Estimates for ideal, clean interfaces

## PbZrO3(100) [Pbam]/InGaAs2(100) [P-4m2] [zincblende (110)] junction
ML-r2SCAN+rVV10 results
separation work: 0.75 J m-2

## HfMo2(100) [Fd-3m]/Pd4Se(001) [P-42_1c] junction
ML-r2SCAN+rVV10 results
separation work: 5.55 J m-2